{"formula": "Ba2As2S5", "sg": "P21", "xc": "ML-r2SCAN+rVV10", "valence-band hole effective mass [m_e]": 1.38}
{"formula": "Ti3Pd5–6H-SiC(0001) interface", "xc": "ML-r2SCAN", "specific interfacial energy [J/m2]": 1.50}